Estimates, from a fitted model

Columns: ML-estimated bandgap [eV]; ML-estimated bulk modulus [GPa]; ML-estimated volume per atom [Å³]; ML-estimated thermal conductivity [W/(m K)]; ML-estimated temperature of fusion [K]
S$_4$O$_5$Cl$_2$ 3.75, 10.3, 19.6, 2.3, 289
Mg$_{0.85}$Fe$_{0.15}$Pt$_3$O$_6$ 1.06, 228, 11.2, 9, 1583
Nd3MoO6Cl3 3.13, 96, 15.7, 1.5, 1606
CdSiSb$_2$ 0.99, 56, 29, 4.7, 824
CuHg$_{2.82}$Zn$_{0.18}$S$_2$Cl$_4$ 1.90, 29.1, 25, 0.50, 700
BaAl$_{0.1}$Ga$_{0.9}$AsO 1.43, 62, 22, 2.2, 1518
LiBeN0.9Al0.1 3.51, 90, 8.8, 10, 1540
MnNiSm$_2$S$_6$ 0.75, 72, 19.2, 1.3, 1398